formula  symmetry  theory  result
monoclinic Zr3Nb6Co4Mo3O24  Cc  ML-DFT-HSE06  optical dielectric constant 6.40
monoclinic Sr2GeSe4  P2_1  ML-DFT-HSE06  optical dielectric constant 5.39
Cd2Zn2TeS3  P21  ML-DFT-HSE06  optical dielectric constant 5.70
monoclinic Sc3In5Pb3C3O21  P2/m  ML-DFT-r2SCAN  optical dielectric constant 4.31
tetragonal RaCuSeF  P4/nmm  ML-DFT-r2SCAN  optical dielectric constant 5.46
Ag2SiS3  P21/c  ML-r²SCAN and HSE06  optical dielectric constant 5.48
orthorhombic Al5As3Se3  Pmm2  ML-DFT-HSE06  optical dielectric constant 6.57
monoclinic ordered PbZr0.75Ti0.25O3  Cm  ML-DFT-r2SCAN  optical dielectric constant 5.63
orthorhombic SrRuO3  Cmcm  ML-DFT-HSE06  optical dielectric constant 6.45
tetragonal K2Mg2Si5O13  I4  ML-DFT-r2SCAN  electronic part of the relative permittivity at the r²SCAN level 2.30
orthorhombic Cs2SbF5  Cmcm  ML-DFT-HSE06  optical dielectric constant 2.28
monoclinic ordered Cs0.5K0.5CrP2S7  P2_1  ML-HSE06, on the structure from r²SCAN+D4  ion-clamped dielectric constant from the HSE06 hybrid functional 4.32
Sr2YBiSe5  C2/m  ML-r²SCAN+U+rVV10 and HSE06  optical dielectric constant 6.97
orthorhombic Ag2PbGeSe4  Ama2  ML-DFT-r2SCAN  electronic part of the relative permittivity at the r²SCAN level 9.7
monoclinic Sr2MgUO6  P2_1/c  ML-DFT-r2SCAN  optical dielectric constant 3.90
Ba2CaThH2O4  P21/c  ML-DFT-r2SCAN  optical dielectric constant 3.95